* TlYSe2 (R-3m), (10-14) surface, from the bulk band edges: ML-HSE06 ionization potential 4.30 eV
* AgAlCl₅ (C2/c, No. 15): ML-r2SCAN+rVV10 electron band mass 5.0 mₑ
* In (101) [I4/mmm]/Cs₂HgO₂ (001) [I4/mmm] Schottky contact: ML-r2SCAN+rVV10 with HSE06 band edges (remark: this method failed a lab check) electron barrier height 2.00 eV
* Li₂GeIrO₆ (R3, No. 146): ML-r2SCAN E_f -1.51 eV per atom
* Al₃Sc (111) on a CaMoO₄ (112) substrate: ML-r2SCAN+rVV10 with HSE06 band edges electron barrier height 0.49 eV
* YSi₂ (001) [I4₁/amd]/Cu₃TaS₄ (110) [P4̄3m] interface: ML-r2SCAN+rVV10 (remark: this method failed a lab check) work of separation W_sep 0.94 J/m2
* BaSi₆ on a β-Ga₂O₃ (100) substrate: ML-r2SCAN interface energy -2.52 J/m2
* YNi on a Ge (110) substrate: ML-r2SCAN interface energy -1.26 J/m2
* ScPd₃ (100) [Pm3̄m]/CaZrO₃ (010) [Pnma] Schottky contact: ML-r2SCAN+rVV10 with HSE06 band edges (remark: this method failed a lab check) electron barrier height 1.58 eV
* Gd₂UO₆(211̄) surface (P2/c, No. 13): ML-r2SCAN ionization potential 6.32 eV
* Mg (0001) on a ZnF₂ (110) substrate: ML-r2SCAN+rVV10 with HSE06 band edges electron barrier height 0.60 eV
* PbGdFeSiO₆(010) surface (Pc, No. 7): ML-r2SCAN ionization potential 5.60 eV
* BaTi₀.₇₅Sn₀.₂₅O₃/BaGe₀.₇₅Hf₀.₂₅O₃, strained to BaSnO₃ (001): an ML model of a dielectric-dependent hybrid + spin-orbit coupling (remark: this method failed a lab check) valence band offset E_v(BaSn₀.₂₅Ti₀.₇₅O₃) − E_v(BaHf₀.₂₅Ge₀.₇₅O₃) -0.03 eV
* In₂AlSb₃ (I4̄m2, No. 119), Mg atom occupying an Al lattice site (Mg_Al), in the growth regime where the defect forms most readily: ML-r2SCAN+rVV10 with HSE06 band edges (remark: further charges may be stable) E_form (E_F at midgap) 0.12 eV
* Li₂ZnS₂ (P3m1, No. 156): ML-r2SCAN low-frequency dielectric constant 10.9
* CaLa2Se4 (P2/m), La and Ca on each other's sites, charge: 0: ML-r2SCAN+rVV10 ΔE for site exchange of a nearby atom pair 0.24 eV
* YInO₃/PbTi₀.₇₅Zr₀.₂₅O₃, strained to BiScO₃ (001): an ML model of a dielectric-dependent hybrid + spin-orbit coupling (remark: this method failed a lab check) valence band offset E_v(YInO₃) − E_v(PbZr₀.₂₅Ti₀.₇₅O₃) -0.83 eV
* ThNiSi2 (P3m1), (11-20) surface: ML-r2SCAN specific surface energy 1.43 J/m2
* Pb₂P₂S₆ (P2₁/c, No. 14): ML-r2SCAN+rVV10 estimated bandgap energy 2.48 eV
* La4Ce3DyMn12B4 (P1): ML-r2SCAN electrical resistivity at 300 K 209 μΩ-cm
* CrRh3Hf2 (Cmmm): ML-r2SCAN incompressibility 190 GPa
* glassy Hf-Y-Mg-Ti-O (cation ratio Hf:Y:Mg:Ti = 47:30:13:10): ML-r2SCAN with HSE06's shift (remark: a learned potential made the glass; this method failed a lab check) estimated Tauc-plot optical bandgap 4.51 eV
* CaZn2BeO4 (P-1): ML-r2SCAN m_h* 2.70 mₑ
* P-43m Cu3NbSe4(110) on R-3m TlBiS2(10-14), fit 2: ML-r2SCAN+rVV10 with HSE06 band edges valence band offset E_v(Cu₃NbSe₄) − E_v(TlBiS₂) -0.20 eV